## LiMgBN2 [I-4m2]
ML-r²SCAN results
total infrared intensity: 3934 km/mol

## monoclinic BaAgTaSe4 [P2_1/m]
ML-r2SCAN+rVV10 and r2SCAN results
total infrared intensity: 779 km/mol

## tetragonal Mn3Ta2O8 [I4_1/a]
ML-r2SCAN+U and HSE06 results
total infrared intensity: 14053 km/mol

## SrLiBiS3 [P21/m]
ML-r2SCAN+rVV10 and r2SCAN results
total infrared intensity: 3235 km/mol

## monoclinic Sn3ZrTi2O9 [C2/c]
ML-r²SCAN results
total infrared intensity: 23251 km/mol

## triclinic CsBi2Br7 [P-1]
ML-r2SCAN+rVV10 and r2SCAN results
total infrared intensity: 1299 km/mol

## rhombohedral Ba3CaRuO6 [R-3c]
ML-PBEsol+U results
total infrared intensity: 8620 km/mol

## rhombohedral As2Te2O9 [R-3c]
ML-r²SCAN results
total infrared intensity: 14634 km/mol

## monoclinic KNaGa12O18 [C2/m]
ML-r²SCAN results
total infrared intensity: 17015 km/mol

## orthorhombic BaBePN3 [Cmcm]
ML-r²SCAN results
total infrared intensity: 7717 km/mol

## orthorhombic GaAlSe3 [Cmc2_1]
ML-r2SCAN+rVV10 and r2SCAN results
total infrared intensity: 1623 km/mol

## Y5O4F7 [Aea2]
ML-r²SCAN results
total infrared intensity: 8024 km/mol

## rhombohedral NbVCrCuF10 [R-3]
ML-r2SCAN+U and HSE06 results
total infrared intensity: 4752 km/mol

## rhombohedral Zn2P2Se6 [R-3]
ML-r2SCAN+rVV10 and r2SCAN results
total infrared intensity: 1999 km/mol

## KGaW2O8 [P2/c]
ML-r²SCAN results
total infrared intensity: 10117 km/mol

## trigonal KTh2Sb3 [P-3m1]
ML-r²SCAN results
total infrared intensity: 1475 km/mol

## monoclinic PbZrS3 [Cm]
ML-r²SCAN results
total infrared intensity: 3761 km/mol

## Sc3InSe6 [Cmc21]
ML-r2SCAN+rVV10 and r2SCAN results
total infrared intensity: 4633 km/mol

## Ba2YWO6 [C2/m]
ML-r2SCAN and HSE06 results
total infrared intensity: 11893 km/mol

## tetragonal AgAlSiS4 [I-4]
ML-r2SCAN+rVV10 and r2SCAN results
total infrared intensity: 2853 km/mol

## orthorhombic Nb2Ni4F15 [Cccm]
ML-r²SCAN results
total infrared intensity: 6736 km/mol

## SrMgCuO3 [C2/m]
ML-r2SCAN and HSE06 results
total infrared intensity: 3412 km/mol

## Ba2Zr4Te2PtN6 [R3]
ML-r2SCAN and HSE06 results
total infrared intensity: 18354 km/mol

## monoclinic NiB2S4O16 [C2/c]
ML-r2SCAN+U and HSE06 results
total infrared intensity: 18038 km/mol

## monoclinic Ba4Sb2O [C2/c]
ML-r2SCAN+rVV10 and r2SCAN results
total infrared intensity: 3143 km/mol

## triclinic SrZnB2O5 [P-1]
ML-r²SCAN results
total infrared intensity: 6638 km/mol

## MgV2NiAs2P2O16 [P21/m]
ML-PBEsol+U results
total infrared intensity: 21520 km/mol

## MgBeSe2 [Pmc21]
ML-r²SCAN results
total infrared intensity: 1711 km/mol

## monoclinic Ho2S2IClO8 [P2/m]
ML-r²SCAN results
total infrared intensity: 9209 km/mol

## orthorhombic Ba3GaS4I [Pnma]
ML-r2SCAN+rVV10 and r2SCAN results
total infrared intensity: 2447 km/mol

## RaMn2O5 [Pmmn]
ML-r2SCAN+U and HSE06 results
total infrared intensity: 6746 km/mol

## cubic BaSnBrF3 [P2_13]
ML-r²SCAN results
total infrared intensity: 1749 km/mol